Properties predicted by machine learning for real and hypothetical materials (not simulated directly).

Q: What does ML-r2SCAN+rVV10 with HSE06 band edges give for the point defect N$_{\mathrm{Se}}$ in silicon diselenide [P2$_{1}$/c] (growth conditions giving the lowest defect formation energy) (remark: further charges may be stable)?
A: The ΔH$_{f}$ (E$_{F}$ = E$_{VBM}$ + E$_{g}$/2) is 1.64 eV.

Q: What does ML-DFT-HSE06 give for the (12-32) surface of BaAl4Ta2O12 [R32] (from the bulk band edges)?
A: The ionisation energy is 8.15 eV.

Task: estimate the ML-r2SCAN with HSE06 band edges result for LaZn4 on AlAs(001) (remark: this method failed a lab check).
Answer: E$_{c}$ − E$_{F}$ at the interface 0.60 eV

Q: What does ML-r2SCAN+rVV10 with HSE06 band edges give for a cubic Pt(111) contact on orthorhombic SrIn$_{2}$O$_{4}$(100) (remark: this method failed a lab check)?
A: The E$_{c}$ − E$_{F}$ at the interface is 1.22 eV.

Q: What does ML-DFT-r2SCAN give for Tl$_{2}$Sr(TeO$_{3}$)$_{2}$ [C2/m] (temperature: 300)?
A: The isotopically pure average lattice thermal conductivity at 300 K (r2SCAN, BTE) is 0.86 W/(m·K).

Q: What does ML-r2SCAN+rVV10 with HSE06 band edges give for the rhombohedral LaAlO$_{3}$(01$\bar{1}$2)/orthorhombic Cs$_{2}$S(100) interface?
A: The band offset VBM(LaAlO$_{3}$) − VBM(Cs$_{2}$S) is -0.85 eV.

Q: What does ML-r2SCAN+rVV10 give for the (20$\bar{1}$) surface plane of Cd$_{2}$Al$_{2}$Te$_{5}$ [C2]?
A: The surface energy γ is 0.44 J m⁻².

Q: What does ML-r2SCAN with HSE06's shift give for amorphous Ge41As15Se44 (remark: a learned potential made the glass; this method failed a lab check)?
A: The predicted Tauc gap is 0.91 eV.

Q: What does ML-DFT-r2SCAN give for Mg$_{6}$Al$_{5}$ [P1]?
A: The enthalpy of formation is 0.05 eV per atom.

Q: What does ML-r2SCAN+rVV10 give for Sb$_{2}$XeF$_{14}$ [P$\bar{1}$]?
A: The enthalpy of formation is -1.97 eV per atom.

Q: What does ML-r2SCAN+rVV10 give for AgGaHfS$_{4}$ [I$\bar{4}$] (at a temperature of 300 K)?
A: The phonon thermal conductivity of the isotopically pure crystal is 1.23 W/(m·K).

Q: What does ML-r2SCAN+rVV10 with HSE06 band edges give for Ia-3 AgSbF6(100) on Cm AlGa3N4(010) [wurtzite (11-20)]?
A: The band offset VBM(AgSbF$_{6}$) − VBM(AlGa$_{3}$N$_{4}$) is -1.89 eV.

Q: What does ML-HSE06 + spin-orbit coupling give for In$_{0.4375}$Al$_{0.5625}$As$_{0.25}$P$_{0.75}$/In$_{0.125}$Al$_{0.875}$Sb, pseudomorphic on InP(001) (remark: this method failed a lab check)?
A: The band offset CBM(In$_{0.125}$Al$_{0.875}$Sb) − CBM(In$_{0.4375}$Al$_{0.5625}$As$_{0.25}$P$_{0.75}$) is 0.21 eV.

Q: What does ML-r2SCAN+rVV10 give for a-Al$_{0.45}$Hf$_{0.35}$Zr$_{0.2}$O$_{1.78}$ (remark: a learned potential made the glass)?
A: The formation energy per atom (E$_{form}$) is -3.51 eV per atom.

Task: estimate the ML-r2SCAN+rVV10 result for Ba3V2O8(0001) (R-3m) grown on Tl2PtCl6(100) (Fm-3m) (remark: this method failed a lab check).
Answer: interfacial work of separation 0.35 J m⁻²

Q: What does ML-DFT-r2SCAN give for MnNbOsRu [P4/mmm]?
A: The bulk modulus is 244 GPa.

Q: What does ML-DFT-r2SCAN give for the (001) surface of Cu2CdSiTe4 [I-42m]?
A: The ionisation energy is 4.80 eV.

Task: estimate the ML-DFT-r2SCAN result for Cr$_{5}$B$_{7}$Pt$_{4}$ [C2/c] (remark: without LO-TO splitting).
Answer: highest-frequency Γ mode without LO–TO splitting 803 1/cm

Task: estimate the ML-DFT-r2SCAN result for BaNaAlZnS4 [Pnma].
Answer: total (electronic + ionic) dielectric constant 10.6

Task: estimate the ML-DFT-HSE06 result for a Hg monovacancy (V_{Hg}) in K2HgSnTe4 [I-4] (remark: further charges may be stable).
Answer: ε(0/−) − E$_{v}$ 0.49 eV

Q: What does ML-r2SCAN with hybrid band edges give for amorphous Y0.9Ta0.1O1.37N0.15 on GaN (remark: a learned potential made the glass; this method failed a lab check)?
A: The electron tunneling barrier is 1.39 eV.

Task: estimate the ML-DFT-r2SCAN result for amorphous SiO2/HfO2 with an oxide layer of 50% Li and 50% Sr (remark: a learned potential made the glass; this method failed a lab check; the HfO2 is largely crystalline).
Answer: threshold voltage shift ΔV$_{th}$ -1.048 V

Task: estimate the ML-r2SCAN on a learned potential's paths result for interstitial Ca (Ca$_{\mathrm{i}}$) diffusion in monocalcium aluminate [Fd$\bar{3}$m] (ion charge: 2, path: the easiest).
Answer: migration barrier E$_{m}$ 0.64 eV

Task: estimate the ML-r2SCAN+rVV10 result for a-Se$_{0.4}$Te$_{0.33}$Ge$_{0.27}$ (remark: a learned potential made the glass).
Answer: density ρ 4.74 g/cc